# ML estimates for possibly hypothetical materials

* trigonal Ca₂Se₃Sn [P3̄m1, no. 164]: ML-r2SCAN+rVV10 vibrational contribution to the free energy at 200 K -6 meV per atom
* orthorhombic RbTbTe₃Zn [Cmcm, no. 63]: ML-r2SCAN+rVV10 vibrational contribution to the free energy at 200 K -23 meV per atom
* orthorhombic Al₆As₆P₄Sr₃ [Cmmm, no. 65]: ML-r2SCAN+rVV10 vibrational contribution to the free energy at 200 K 19 meV per atom
* rhombohedral ordered Ti₀.₅Zr₀.₅C [R3m, no. 160]: ML-r2SCAN vibrational contribution to the free energy at 200 K 68 meV per atom
* BaZrTiS3 [C2221]: ML-r2SCAN vibrational contribution to the free energy at 200 K 18 meV per atom
* trigonal CNb₁₀Si₆ [P3̄1m, no. 162]: ML-r2SCAN vibrational contribution to the free energy at 200 K 36 meV per atom
* orthorhombic Se₃SnSr [Pnma, no. 62]: ML-r2SCAN+rVV10 vibrational contribution to the free energy at 200 K -8 meV per atom
* orthorhombic ordered MgTe₀.₇₅S₀.₂₅ [Pmn2₁, no. 31]: ML-r2SCAN+rVV10 vibrational contribution to the free energy at 200 K 7 meV per atom